Machine-learning estimates, not calculations

crystal & space group & system & theory & result \\
\hline
SnO2 & - & interstitial W atoms [+1], rutile & estimated r2SCAN & migration barrier 1.2 eV \\
cubic diamond (C) & - & nearest-neighbour pair of Zr occupying one C site and Ti occupying one C site & ML-estimated HSE06 & binding energy (positive if they attract) (between neutral defects) -0.17 eV \\
4H-SiC & P63mc & silver replacing a silicon atom next to chlorine at a silicon site & ML-predicted HSE06 & binding energy (positive if they attract) (Fermi level at mid-gap) 2.43 eV \\
wurtzite AlN & - & interstitial S atoms [+2] & ML-HSE06 & activation energy for migration 1.6 eV \\